| crystal | symmetry | functional | remark | result |
|---|---|---|---|---|
| Sc4SbAsSe2 | P2/m | ML-DFT (r2SCAN) | - | estimated band-gap energy 0.00 eV |
| Sb3C3Se4S2N6F18 | C2/c | ML-r²SCAN, quasi-harmonic to first order | - | αV/3 at 300 K (r2SCAN) 24.7 10⁻⁶/K |
| SrZrxHf1−xO3 (x = 0.25)–PbSnxTi1−xO3 (x = 0.5) heterointerface grown on PbSnO3(001) | - | an ML model of a dielectric-dependent hybrid with spin–orbit coupling | this method failed a lab check | valence band offset of the first layer with respect to the second layer -1.26 eV |
| Sr6GaRhSn2 | I4/mmm | ML-DFT (r2SCAN) | - | unscreened plasma frequency 1.94 eV |
| Pt3S2 | R-3m | ML-hybrid DFT (HSE06) | - | estimated band-gap energy 0.00 eV |
| α-CaF2(110)/orthorhombic SiSe2(110) heterojunction | - | ML-r²SCAN+rVV10 with HSE06 band edges | - | valence band offset of the film with respect to the substrate -2.78 eV |
| P63/mmc Hf2S(0001) on P63/mmc MoS2(0001) | - | ML-r²SCAN+rVV10 with HSE06 band edges | this method failed a lab check | Ec − EF at the interface 0.67 eV |
| LaGaO3–AgTaO3 heterointerface grown on SrSnO3(001) | - | an ML model of a dielectric-dependent hybrid with spin–orbit coupling | this method failed a lab check | conduction band offset of the second layer with respect to the first layer -1.54 eV |